Values estimated by a neural network for real and hypothetical materials

Rb3Sr3Ag6Sb2Se4O6 in P1, no. 1 was studied in ML-r2SCAN, where its product of resistivity and mean free path equals 108 ×10⁻¹⁶ Ω m².
RaSr2As2 in P-3m1, no. 164 was studied in ML-r2SCAN+rVV10, where its valence-band hole effective mass within the ab plane equals 3.06 m0.
Sc4Ag4SnGe3 in Pnma, no. 62 was studied in ML-r2SCAN, where its elastic modulus (E) equals 119 GPa.
NpB6O12 in R-3, no. 148 was studied in ML-r2SCAN, where its electron Fröhlich parameter αe equals 9.5.
PbBi8Se in Imm2 was studied in ML-r2SCAN+rVV10, where its D_calc equals 9.6 g/cm3.
Within ML-r2SCAN, CaZrVCo4Tc in R-3m, no. 166 is found to have an energy of the lowest non-ferromagnetic order relative to the ferromagnetic state of -14 meV per magnetic atom.
Within ML-r2SCAN, Au7Zn3Ga in C2/m, no. 12 is found to have a ratio of bulk modulus to shear modulus of 5.88.
Within ML-r2SCAN with HSE06 band edges, Al on Mg's site in MgGeN2 in Pna21 (in the growth that favours it most) (remark: further charges may be stable) is found to have an E_form at the VBM (q = 0) of 2.38 eV.
Within ML-r2SCAN, Zn2Cd5S7 in I-4m2, no. 119 is found to have a hydrostatic d coefficient magnitude of 0.00 pC/N.
YHGe2 in Immm, no. 71 was studied in ML-r2SCAN, where its volume-normalised absorption cross-section of a small spherical particle in water over 400–700 nm equals 12.3 μm²/μm³.
Ca4NbIr in C2/c, no. 15 was studied in ML-r2SCAN, where its ρ × λ (best axis) equals 23.1 ×10⁻¹⁶ Ω m².
Within ML-r2SCAN, Li10B14O25I2 in F23 is found to have a maximum shear piezoelectric coefficient d of 2.19 pC/N.